# Predictions of a model fitted to DFT for materials that may not exist (not simulated directly)

1. Sc3HfMg2 (Pmmn, orthorhombic): ML-r²SCAN ωp 2.28 eV
2. Ac4N3Te (Cmmm, orthorhombic): ML-r²SCAN+rVV10, from the Fermi surface mean plasma frequency 2.75 eV
3. Y5CN4 (P42/mnm): ML-r²SCAN, from the Fermi surface mean plasma frequency 2.16 eV
4. Rh2CuAu4 (C2/m): ML-r²SCAN ωp 4.26 eV